Surrogate-model predictions (not first-principles results)

* TbTl2CuSb2Se4 (R-3m): ML-r2SCAN and r2SCAN+rVV10 total (electronic + ionic) dielectric constant 73
* MnGa3As2Te2 (P-4m2), (001) face: an ML model of the study of adsorption in HSE06+D4 (starting from r2SCAN+rVV10's structures) energy change on sulfur adsorption using the HSE06 hybrid functional with Grimme's D4 dispersion 0.4 eV